According to ML-r2SCAN meta-GGA, tetragonal RuPd₅Sc [P4/mmm] has a plasma frequency of 4.07 eV.

At the ML-r2SCAN meta-GGA level, orthorhombic PtCaY [Pnma] shows a plasma frequency of 2.53 eV.